Surrogate-model predictions

At the ML-HSE06 level, a nearest-neighbor pair of a Co atom at an interstitial site and a Ca atom occupying a Hf site in m-HfO2 (remark: shallow levels aren't counted) shows a 0/-1 thermodynamic level (from VBM) of 3.34 eV.